# Machine-learning estimates for possibly hypothetical materials

ML-hybrid DFT (HSE06) predicts that Mg$_5$P$_4$ (space group Cmce, No. 64) has an electronic dielectric constant of 8.4. ML-DFT (r2SCAN) gives Nb$_2$O$_5$ (space group I$\bar{4}$, No. 82) an electronic part of the relative permittivity at the r²SCAN level of 5.37. ML-r2SCAN+U and HSE06 predicts that Ti2TcO6 (space group Pnnm) has an electronic dielectric constant of 6.50. ML-r2SCAN and r2SCAN+rVV10 gives Ba$_2$Se$_3$ (space group I4$_1$md, No. 109) an electronic dielectric constant of 5.98.